Machine-learning estimates, not calculations

the SrHg(100)/YPd$_{3}$(100) interface was studied in ML-r2SCAN+rVV10, where its ideal work of separation (W$_{sep}$) equals 2.86 J m⁻².
the NiS(02-21)/K$_{2}$Te(110) interface was studied in ML-r2SCAN+rVV10 (remark: this method failed a lab check: work of separation), where its ideal work of separation (W$_{sep}$) equals 0.62 J m⁻².
the Ru(10-10)/Ag$_{2}$ZnSiS$_{4}$(010) interface was studied in ML-r2SCAN+rVV10 (remark: this method failed a lab check: work of separation), where its ideal work of separation (W$_{sep}$) equals 1.98 J m⁻².
the tetragonal ZrO$_{2}$(100)/hexagonal GaN(10-10) interface was studied in ML-r2SCAN+rVV10, where its ideal work of separation (W$_{sep}$) equals 2.13 J m⁻².
the Sc$_{3}$InN(110)/AgGaTe$_{2}$(110) interface was studied in ML-r2SCAN+rVV10 (remark: this method failed a lab check: work of separation), where its ideal work of separation (W$_{sep}$) equals 2.17 J m⁻².
Within ML-r2SCAN+rVV10, the Nb$_{3}$Te(110)/LiO(11-20) interface (remark: this method failed a lab check: work of separation) is found to have an ideal work of separation (W$_{sep}$) of 6.94 J m⁻².
the LaFeO$_{3}$(100)/Cu$_{2}$SnS$_{3}$(010) interface was studied in ML-r2SCAN+rVV10, where its ideal work of separation (W$_{sep}$) equals 1.25 J m⁻².
I-42d ZnGeAs2(110) on Fm-3m CaS(100) was studied in ML-r2SCAN+rVV10, where its ideal work of separation (W$_{sep}$) equals 0.48 J m⁻².
the ThTe(110)/Mg$_{2}$Si(110) interface was studied in ML-r2SCAN+rVV10 (remark: this method failed a lab check: work of separation), where its ideal work of separation (W$_{sep}$) equals 1.13 J m⁻².
Within ML-r2SCAN+rVV10, the hexagonal NbN(10-11)/Pd$_{20}$Te$_{7}$(01-12) interface is found to have an ideal work of separation (W$_{sep}$) of 3.27 J m⁻².
the P(010)/cubic LaAlO$_{3}$(110) interface was studied in ML-r2SCAN+rVV10, where its ideal work of separation (W$_{sep}$) equals 0.4 J m⁻².
Within ML-r2SCAN+rVV10, the TaSi$_{2}$(0001)/TiH$_{2}$(101) interface is found to have an ideal work of separation (W$_{sep}$) of 2.85 J m⁻².
Within ML-r2SCAN+rVV10, the NbAs(103)/CoSi$_{2}$(110) interface is found to have an ideal work of separation (W$_{sep}$) of 2.43 J m⁻².
the Er(10-11)/FeAl$_{6}$(100) interface was studied in ML-r2SCAN+rVV10, where its ideal work of separation (W$_{sep}$) equals 2.9 J m⁻².
the KNdS$_{2}$(10-11)/SnSb$_{2}$Te$_{4}$(0001) interface was studied in ML-r2SCAN+rVV10, where its ideal work of separation (W$_{sep}$) equals 0.24 J m⁻².
Within ML-r2SCAN+rVV10, Immm Nb3B4(001) on I4/mmm Na4OI2(001) (remark: this method failed a lab check: work of separation) is found to have an ideal work of separation (W$_{sep}$) of 0.64 J m⁻².
P-6m2 MoC(11-20) on Pnma Sr2Si(001) was studied in ML-r2SCAN+rVV10 (remark: this method failed a lab check: work of separation), where its ideal work of separation (W$_{sep}$) equals 2.01 J m⁻².
Within ML-r2SCAN+rVV10, the Mo$_{3}$Al$_{2}$C(100)/Ta$_{3}$Al$_{2}$C(100) interface is found to have an ideal work of separation (W$_{sep}$) of 5.22 J m⁻².
Within ML-r2SCAN+rVV10, the Ba$_{2}$SnO$_{4}$(001)/GaSb(110) interface is found to have an ideal work of separation (W$_{sep}$) of 0.32 J m⁻².
Within ML-r2SCAN+rVV10, P213 RuSi(100) on P213 ZrOS(100) is found to have an ideal work of separation (W$_{sep}$) of 1.79 J m⁻².
the TmAu(110)/TiN(100) interface was studied in ML-r2SCAN+rVV10, where its ideal work of separation (W$_{sep}$) equals 1.78 J m⁻².
Within ML-r2SCAN+rVV10, Fm-3m TbN(100) on P-3m1 Ge2As2Te5(0001) is found to have an ideal work of separation (W$_{sep}$) of 0.61 J m⁻².
Al(111) on top of BaO(001) was studied in ML-r2SCAN+rVV10 (remark: this method failed a lab check: a work of adhesion's change between two substrates), where its separation work equals 1.06 J m⁻².
the V$_{3}$Sb(110)/PdAs$_{2}$(110) interface was studied in ML-r2SCAN+rVV10, where its ideal work of separation (W$_{sep}$) equals 4.19 J m⁻².